Machine-learning estimates, not calculations

{"compound": "rutile germania", "system": "Na–Zn defect pair (Na(i)–Zn(Ge))", "method": "ML-estimated hybrid DFT (HSE06)", "E_bind for Zn(Ge)′ + Na(i)^{•} → (Zn(Ge)–Na(i))^{×} (positive if bound) [eV]": 0.85}